ML-r2SCAN+rVV10 predicts that the cubic ZrRh3(100)/cubic MgO(100) interface (remark: this method failed a lab check) has a work of separation of 1.2 J/m².

ML-r2SCAN+rVV10 predicts that the graphite/1L phosphorene contact has a unrelaxed work of separation of 0.3 J/m².

an ML model of the study of a defect (r2SCAN, against HSE06's band edges) predicts that Ga at an interstitial site (Ga_i) in triclinic C10H11N3O5 (P-1) (remark: further charges may be stable) has a defect's formation energy in mid-gap, under the growth that favours it of 3.7 eV.

ML-r2SCAN+rVV10 with HSE06 band edges gives monolayer ZrNCl on HfTe2 (remark: this method failed a lab check) an electron barrier of 0.3 eV.

ML-DFT-r2SCAN predicts that Be in Cu at 900 K has a free energy of segregation to grain boundaries of -0.4 eV.

ML-r2SCAN+rVV10 predicts that Ca2SrIn2Sb4 (C2/m) has a formation energy of -0.8 eV per atom.

ML-r2SCAN on a learned potential's paths predicts that Cu hopping between interstitial positions in tetragonal U2MnCo9Cu3N6 (P4/mmm) (path: the easiest) has a migration barrier of 0.5 eV.

ML-r2SCAN+rVV10 gives cubic LaY4Bi12 (Im-3) a predicted band gap of 0.0 eV.